Q: What does ML-r²SCAN+rVV10 with HSE06 band edges give for a monoclinic Ta2O5 (111)/4H SiC (11-20) junction?
A: The valence band offset ΔEv (positive if lower in the substrate) is -2.31 eV.

Task: estimate the ML-r²SCAN+rVV10 with HSE06 band edges result for a rock-salt MgO (100)/orthorhombic Sr2Ta2O7 (010) junction.
Answer: valence band offset ΔEv (positive if lower in the substrate) 1.49 eV

Task: estimate the ML-r²SCAN+rVV10 with HSE06 band edges result for a marcasite-type OsSb2 (101)/α-GaGeTe (0001) junction.
Answer: valence band offset ΔEv (positive if lower in the substrate) 0.16 eV

Q: What does ML-r²SCAN+rVV10 with HSE06 band edges give for a rhombohedral MgTiO3 (01-12)/cubic BP (110) junction?
A: The valence band offset ΔEv (positive if lower in the substrate) is -3.67 eV.